Properties predicted by machine learning:

film of TaSn2 on Si (110)
functional: ML-r²SCAN
interfacial energy: 0.89 J/m²

Fr2SCl6 (Fm-3m)
functional: ML-r²SCAN+rVV10
estimated energy band gap: 2.46 eV

Hg2O4N (P21/c)
functional: ML-r²SCAN
remark: without LO-TO splitting
highest optical phonon frequency at Γ: 1484 cm^-1

amorphous Si0.69Ta0.18Mg0.13O1.96
functional: ML-HSE
remark: a learned potential made the glass
estimated band gap including tail states: 5.04 eV